Estimates for ideal, clean interfaces

Calculations on cubic TaN(100)/rhombohedral KLaO2(0001) with surrogate r2SCAN+rVV10 (remark: this method failed a lab check: work of separation) yield a separation work of 0.3 J m⁻².